ML estimates for materials that may not exist (not calculations)

We ran ML-r2SCAN with hybrid band edges on a film of Ti2Y2O7 on 1L WS2 (remark: a learned potential made the glass; this method failed a lab check) and found that its barrier height for electrons going from WS2 to Ti2Y2O7 is 1.64 eV.

When CeRhAuSi (Cmcm) is calculated with ML-DFT (r2SCAN), the predicted E_g is 0.00 eV.

When Fm-3m SrCl2(111) on P63/mmc Ru(0001) is calculated with ML-r2SCAN+rVV10 (remark: this method failed a lab check), the work per unit area to separate the interface into two free surfaces is 0.81 J/m².

When the InGaAs (6.25% In)–AlP heterointerface, (001) orientation, at the in-plane lattice constant of Ge is calculated with ML-HSE06 with spin–orbit coupling (remark: this method failed a lab check), the barrier height for electrons going from In0.0625Ga0.9375As to AlP is -0.27 eV.

When a (116)-oriented surface of HgCd2S3 (I-4m2) is calculated with ML-r2SCAN+rVV10, the surface energy σ is 0.53 J/m².

When amorphous Ge50Te32S18 is calculated with ML-r2SCAN+D3 (remark: a learned potential made the glass), the E_form is -0.02 eV atom⁻¹.

When Rh on the Fe site (Rh_Fe) in spinel FeRh2S4 is calculated with ML-hybrid DFT (HSE06) (remark: further charges may be stable), the E(1−/0) - E_VBM is 0.92 eV.

When Te migration by the interstitial mechanism in SrCuAlTe3 (P21/m) (path: the easiest) is calculated with ML-r2SCAN+rVV10 on a learned potential's paths, the migration barrier E_m is 0.28 eV.

We ran ML-DFT (PBEsol) on Re2ZnAl (Pm) and found that its intrinsic resistivity at 300 K is 22.5 uOhm cm.

We ran ML-r2SCAN+rVV10 with HSE06 band edges on the L-Mg2NF (101)/tetragonal SnO2 (110) heterojunction and found that its barrier height for holes going from Mg2NF to SnO2 is 2.24 eV.

When the ErAu/β-Ga2O3 (001) contact is calculated with ML-r2SCAN with HSE06 band edges (remark: this method failed a lab check; 4f levels left out), the n-type barrier height is -0.14 eV.

When Sc12Al3GaN2O2 (I4/mmm) is calculated with ML-DFT (r2SCAN), the G-modulus is 74 GPa.